Estimates, from a fitted model

Columns: ML-estimated θ_D [K]; ML-estimated highest phonon frequency [cm⁻¹]; ML-estimated thermal conductivity [W/(m K)]; ML-estimated Vickers hardness [GPa]; ML-estimated formation enthalpy [eV/atom]
LaMnTl3 | 156 166 9.8 1.6 -0.28
Li₃HoP₂ | 454 399 3.47 4.7 -1.14
F₂ | 157 1108 2.33 0.52 -0.22
Fe₀.₈₅Co₀.₁₅Sb₂Se₄ | 177 258 1.09 1.3 -0.29
EuFe₄P₁₁.₉₅Sb₀.₀₅ | 623 506 8.5 11 -0.58
Nb0.82Ta0.18 (Im-3m) | 259 211 45.0 1.0 -0.04
Sc₂Zn₁₇ | 386 270 40.1 4.7 -0.25
Hg₀.₇₅Zn₀.₂₅Te | 151 174 1.08 0.54 -0.24